Estimates, from a fitted model

The ML-estimated ΔH_f shown by Ga2Zn3O6 is -2.01 eV/atom.